Estimates for ideal, clean interfaces

hexagonal LiPd(10-10)/hexagonal perovskite Ba5Nb4O15(0001) by ML-predicted r²SCAN+rVV10 (remark: this method failed a lab check: work of separation) -> interfacial work of separation 1.3 J/m²